two-layer As2S3 (bulk space group 2) by ML-r2SCAN+rVV10 (remark: this method failed a lab check) -> work of separation 0.261 J/m²
ZnS0.125Se0.875/In0.1875Al0.8125P on GaAs(001) by ML-HSE06 + spin-orbit coupling (remark: this method failed a lab check) -> electron barrier from the first layer into the second -0.14 eV
ScLa(VO4)2 (C2/m, monoclinic), Va_O^{0} center, O-rich by ML-HSE -> formation energy 4.98 eV
KSbTeO6 (Imma, orthorhombic) by ML-HSE -> estimated band gap 2.95 eV
In2RuO5 (P-3c1, trigonal), Vac_O^{0} center, O-rich by ML-r²SCAN -> formation energy 3.61 eV
Hf2V2C3 (C2/m, monoclinic), (31-1)-oriented surface by ML-r²SCAN -> adsorption energy of H by r2SCAN -1.14 eV
RbSb2 (C2/m, monoclinic), Y_Sb center by ML-r2SCAN+rVV10 with HSE06 band edges (remark: further charges may be stable) -> transition level above valence band (+1/0) 0.19 eV
Sr2MgNi16 (R3m, rhombohedral), Vac_Sr^{0} center, Sr-rich by ML-r²SCAN -> formation energy 2.94 eV
IrGe2 (C2/m, monoclinic), (111)-oriented surface by ML-r²SCAN -> work function 4.66 eV
Ra3Ga10GeO20 (C2/m, monoclinic), (010)-oriented surface by ML-r²SCAN -> surface energy 1.30 J/m2
Rb2CoPdO4 (Amm2, orthorhombic) by ML-HSE -> electronic permittivity 3.61
ZrH2(112) [I4/mmm]/Cu3TaSe4(110) [P-43m] stack by ML-r2SCAN+rVV10 with HSE06 band edges (remark: this method failed a lab check) -> electron barrier 0.76 eV
Mg3P8Te3 (P21/m, monoclinic) by ML-HSE -> estimated band gap 1.22 eV
Nb5Te4(100) [I4/m]/Si(100) [Fd-3m] stack by ML-r2SCAN+rVV10 with HSE06 band edges (remark: this method failed a lab check) -> electron barrier 0.59 eV
Sc4O4S3 (Amm2) by ML-r2SCAN+rVV10, without spin-orbit coupling, averaged at 300 K, over all directions -> mean hole mass 0.67 mₑ
Rb2AgCrCl6 (P-3m1, trigonal) by ML-HSE -> formation energy -1.59 eV/atom
Hg2Ni2OF6 (Fd-3m, cubic) by ML-r2SCAN+U -> hole mass 4.9 m_e
amorphous Al2O3 with a ZrW metal gate by ML-r²SCAN (remark: a learned potential made the glass; this method failed a lab check) -> effective work function 3.68 eV
CuAu(101) in contact with Sr2TiO4(001) by ML-r2SCAN+rVV10 (remark: this method failed a lab check) -> work of separation 0.92 J/m²
Ni3B–CdZnTe2(001) interface by ML-r2SCAN with HSE06 band edges (remark: this method failed a lab check) -> electron barrier 0.80 eV
Pd2GaGeO (Pnma, orthorhombic), (001)-oriented surface by ML-r²SCAN -> work function 5.10 eV
Na4SrLa3Ta2V6O24 (R32, rhombohedral) by ML-r²SCAN -> estimated band gap 0.00 eV
Sc4ZrAg (P4/mmm), neutral Sc vacancy, Sc-rich by ML-r²SCAN -> formation energy 1.79 eV
Li7NbO6 (R3, rhombohedral) by ML-r²SCAN -> estimated band gap 4.40 eV
Ga7CoNi6Sn2 (F-43m) by ML-r²SCAN -> bulk modulus 137 GPa
melt-quenched amorphous Ga0.18Ge0.25Si0.11Se0.46 by an ML model of a learned potential -> density 4.41 g/cm³
Y2ScSbO6 (P3m1, trigonal), Sc_i center by ML-HSE (remark: further charges may be stable) -> transition level above valence band (+1/0) 2.45 eV
CrVMoO7 (P-1), Mo and V on each other's sites, charge: 0 by ML-r2SCAN+U -> energy to exchange two nearby atoms 0.57 eV
NiPtSc2O6 (P21/c), (111) surface, from the bulk band edges by ML-r2SCAN+U -> ionization potential 6.33 eV
ordered Sr0.5Ca0.5AlSi (P-3m1, trigonal) by ML-r2SCAN+rVV10 -> bulk modulus 58 GPa
LaMoN3 (R-3), (11-20) surface by ML-r²SCAN -> surface energy 0.72 J/m2
amorphous Sb39P14Se24S23 by ML-r²SCAN (remark: a learned potential made the glass) -> static dielectric constant 25.3